Machine-learning estimates, not calculations

InGaZnO₄ (P2/m), Ti–Si complex (Ti_Ga–Si_O), modeled as an ordered alloy / ML-estimated DFT-HSE06 / E_bind for Si_O[0] + Ti_Ga[+] -> (Si_O-Ti_Ga)[+] (positive if bound): 0.27 eV
α-quartz GeO₂, S–S complex (S_O–S_O) / ML-DFT-HSE06 / E_bind for S_O[0] + S_O[+] -> (S_O-S_O)[+] (positive if bound): 0.87 eV
beta-Si₃N₄, vacancy–vacancy complex (V_Si–V_N) / surrogate DFT-HSE06 / E_bind for neutral pair from neutral constituents (positive if bound): 5.27 eV
4H-SiC (P6₃mc), F–F complex (F_C–F_C) / ML-estimated DFT-HSE06 (remark: shallow levels aren't counted) / transition level (4+/2+) above Ev: 0.7 eV
monoclinic ZrO2 (P21/c), Ta on Zr's site next to interstitial vanadium (V, which isn't a vacancy) / surrogate DFT-HSE06 (remark: shallow levels aren't counted) / double donor level (2+/+) above Ev: 3.79 eV
ZnO, vacancy–Sb complex (V_O–Sb_Zn) / ML-DFT-HSE06 / E_bind for neutral pair from neutral constituents (positive if bound): -1.12 eV
HfZrO4 (Pc), Al on Hf's site next to a vacancy of Hf, an ordered alloy / surrogate DFT-HSE06 / E_bind for Al_Hf[-] + V_Hf[2-] -> (Al_Hf-V_Hf)[3-] (positive if bound): 0.65 eV
monoclinic HfO₂, N–N complex (Nᵢ–Nᵢ) / ML-estimated DFT-HSE06 (remark: shallow levels aren't counted) / transition level (4+/2+) above Ev: 1.18 eV
Si2N2O (Cmc21), F migration by the interstitial mechanism, orthorhombic, charge +1 / ML-DFT-r2SCAN / migration barrier: 1.26 eV
GaP, migration of the Pd interstitial, neutral / ML-estimated DFT-r2SCAN / migration barrier: 0.44 eV
LaAlO₃ (R3̄c), migration of the Cr interstitial, rhombohedral, +3 charge state / ML-DFT-HSE06 / migration barrier: 2.26 eV
ZnSe, Ba–Al complex (Ba_Zn–Al_Zn) / ML-DFT-HSE06 / E_bind for Fermi level in the middle of the gap (positive if bound): 0.15 eV